Estimates, from a fitted model

# ML-estimated C11 [GPa]; ML-estimated formation enthalpy [eV/atom]; ML-estimated Debye θ [K]
BaGeSe₃ 47.8 -1.2 183
Y₇Ir₃ 100 -0.66 201
KBr₀.₉₄F₀.₀₆ 36.1 -2.1 174